Surrogate-model predictions

crystal; space group; system; theory; remark; result
corundum (Al2O3); -; 1NN complex of Cl substituting for O with a single K atom replacing Al; surrogate HSE06; shallow levels aren't counted; +2/+1 ionization level above the VBM 0.33 eV
monoclinic HfO2; -; complex of Mo on the Hf site and interstitial Cr; ML-estimated HSE06; shallow levels aren't counted; transition level above valence band (+3/+2) 2.38 eV
3C-SiC; F-43m; Al_Si-Cl_C pair; ML-predicted HSE06; shallow levels aren't counted; +1/0 thermodynamic level (from VBM) 2.07 eV
hexagonal GaN; -; Si on Ga's site next to interstitial Cu; ML-estimated HSE06; shallow levels aren't counted; thermodynamic charge transition level (+3/+2) from the valence band 0.02 eV
α-quartz SiO2; -; nearest-neighbor pair of interstitial K and interstitial H; ML-HSE06; shallow levels aren't counted; 0/-2 thermodynamic level (from VBM) 7.69 eV
wurtzite AlN; -; C at a site normally held by N and Sr occupying one Al site on neighbouring sites; estimated HSE06; shallow levels aren't counted; +2/0 ionization level above the VBM 1.13 eV
cubic GaAs; -; F substituting for As paired with an In_Ga substitution; ML-predicted HSE06; shallow levels aren't counted; energy of the 0/-2 transition above the valence band top 1.29 eV